Learned estimates of DFT results for known or invented materials (not simulated directly):

dicesium lithium hexacyanochromate(III) (Cs2LiCr(CN)6) (space group P21/c, monoclinic) was studied in ML-r2SCAN, where its zero-point vibrational energy (ZPVE) equals 93 meV/atom.
Within ML-r²SCAN+rVV10, Hg(HF)2(SbF6)2 (space group P-1, triclinic) is found to have a zero-point vibrational energy (ZPVE) of 79 meV/atom.
Within ML-r2SCAN, BeAs2 (space group P21/c, monoclinic) is found to have a zero-point vibrational energy (ZPVE) of 54 meV/atom.
Al2Ga6As7N (space group F-43m, cubic) was studied in ML-r2SCAN, where its zero-point vibrational energy (ZPVE) equals 40 meV/atom.